* Gd2SnO5 (Pnma): ML-r2SCAN ⟨ωph⟩ 317 cm^-1
* Ba7LaGaIrRu4O21 (P-1): ML-r2SCAN ⟨ωph⟩ 292 cm^-1
* HfNiGe (F-43m): ML-r2SCAN ⟨ωph⟩ 183 cm^-1
* Al2InPdO4 (F-43m): ML-r2SCAN ⟨ωph⟩ 388 cm^-1